Surrogate-model predictions

| crystal | method | remark | ideal work of separation (W_sep) [J m-2] |
|---|---|---|---|
| P312 SrGeTeO6(11-20) on P6322 BaAl2O4(0001) | estimated r2SCAN+rVV10 | - | 2.11 |
| BAs(110) [F-43m] on top of Mg2NF(001) [I4_1/amd] | estimated r2SCAN+rVV10 | - | 0.56 |
| Mo3Te4(01-12) [R-3] on top of MnSb(10-10) [P6_3/mmc] | estimated r2SCAN+rVV10 | - | 0.91 |
| TbMg(110) [Pm-3m] on top of LaGaO3(100) [Pnma] | estimated r2SCAN+rVV10 | this method failed a lab check: work of separation | 2.35 |
| Cu2CdSnTe4(001) [I-42m] on top of Na3OCl(100) [Pm-3m] | estimated r2SCAN+rVV10 | - | 0.84 |
| Co(100) [Fm-3m] on top of Y2Si2O7(010) [C2/m] | estimated r2SCAN+rVV10 | this method failed a lab check: work of separation | 0.65 |
| LaMg3(100) [Fm-3m] on top of Bi2Ti4O11(100) [C2/c] | estimated r2SCAN+rVV10 | this method failed a lab check: work of separation | 2.08 |
| CuAu3(110) [Pm-3m] on top of CaIn2P2(10-10) [P6_3/mmc] | estimated r2SCAN+rVV10 | this method failed a lab check: work of separation | 1.34 |